ML-r²SCAN+rVV10 with HSE06 band edges predicts that a calcium vacancy in CaBa₂As₂ (Cmcm, orthorhombic) (remark: further charges may be stable) has a charge-state transition level (0/1-) under the CBM of 1.13 eV.
ML-HSE06 predicts that an arsenic-on-sodium antisite defect in NaAsF₆ (sodium hexafluoroarsenate) (R3̄, rhombohedral) (remark: further charges may be stable) has a charge-state transition level (0/1-) under the CBM of 1.69 eV.
ML-r²SCAN+rVV10 with HSE06 band edges gives a bromine-for-tellurium substitution in PbTe (lead telluride) (Fm3̄m, cubic) (remark: further charges may be stable) a charge-state transition level (0/1-) under the CBM of 0.01 eV.
ML-r²SCAN with HSE06 band edges gives a fluorine-for-oxygen substitution in SrH₂P₂O₇ (C2/c, monoclinic) (remark: further charges may be stable) a charge-state transition level (0/1-) under the CBM of 2.87 eV.
ML-HSE06 predicts that a sulfur-on-gallium antisite defect in GaBiS₃ (P2₁/m, monoclinic) (remark: further charges may be stable) has a charge-state transition level (0/1-) under the CBM of 1.11 eV.
ML-HSE06 predicts that a titanium-for-bismuth substitution in BiSb₃Te₆ (R3̄m, rhombohedral) (remark: further charges may be stable) has a charge-state transition level (0/1-) under the CBM of 0.17 eV.
ML-r²SCAN+rVV10 with HSE06 band edges gives a phosphorus-for-selenium substitution in GeSiSe₃ (C2/m, monoclinic) (remark: further charges may be stable) a charge-state transition level (0/1-) under the CBM of 1.06 eV.
ML-HSE06 gives an indium-for-sulfur substitution in VK₃O₃S (P2₁/m, monoclinic) (remark: further charges may be stable) a charge-state transition level (0/1-) under the CBM of 1.14 eV.
ML-r²SCAN with HSE06 band edges predicts that a germanium-on-yttrium antisite defect in Y₄Ge₃O₁₂ (I4̄3d, cubic) (remark: further charges may be stable) has a charge-state transition level (0/1-) under the CBM of 2.90 eV.
ML-HSE06 gives an antimony-for-tin substitution in SnS₂ (tin disulfide) (R3̄m, rhombohedral) (remark: further charges may be stable) a charge-state transition level (0/1-) under the CBM of 0.37 eV.
ML-r²SCAN with HSE06 band edges predicts that an oxygen vacancy in BaTiO₃ (barium titanate) (I4/m, tetragonal) (remark: further charges may be stable) has a charge-state transition level (0/1-) under the CBM of 0.28 eV.
ML-HSE06 gives a zirconium interstitial in ZrPr₂O₅ (Cmcm, orthorhombic) (remark: further charges may be stable; 4f levels left out) a charge-state transition level (0/1-) under the CBM of 0.40 eV.
ML-r²SCAN with HSE06 band edges predicts that a lithium-for-strontium substitution in Cu₂SrGeS₄ (P3₂21, trigonal) (remark: further charges may be stable) has a charge-state transition level (0/1-) under the CBM of 2.29 eV.
ML-r²SCAN with HSE06 band edges gives a lithium-for-calcium substitution in Ca₄Mo₂O₉ (P3̄c1, trigonal) (remark: further charges may be stable) a charge-state transition level (0/1-) under the CBM of 1.37 eV.
ML-HSE06 predicts that an antimony-on-tellurium antisite defect in Ga₄SiSb₂Te (I4̄2m, tetragonal) (remark: further charges may be stable) has a charge-state transition level (0/1-) under the CBM of 1.11 eV.
ML-HSE06 gives F on O's site in YCuO2 (P63/mmc) (remark: further charges may be stable) a charge-state transition level (0/1-) under the CBM of 1.23 eV.